# Values estimated by a neural network

ML-r2SCAN run on LaTaO4 (P3212) finished: electronic contribution to the dielectric constant = 4.48
ML-HSE06 run on BaCaGeO₄ (P3m1) finished: electronic contribution to the dielectric constant = 3.15
ML-HSE06 run on KBaNbO₄ (Pnma) finished: electronic contribution to the dielectric constant = 3.00
ML-HSE06 run on Li₂MgRhF₁₀ (P1̄) finished: electronic contribution to the dielectric constant = 2.79
ML-HSE06 run on BaMgV2O10 (P4mm) finished: electronic contribution to the dielectric constant = 3.07
ML-r2SCAN and r2SCAN+rVV10 run on BaCu₃InS₄ (Ama2) finished: electronic contribution to the dielectric constant = 7.08
ML-HSE06+D3 run on Ag2Bi8TeS12 (I222) finished: electronic contribution to the dielectric constant = 13.2
ML-r2SCAN+U and HSE06 run on MgCr₅O₁₂ (P1) finished: electronic contribution to the dielectric constant = 4.66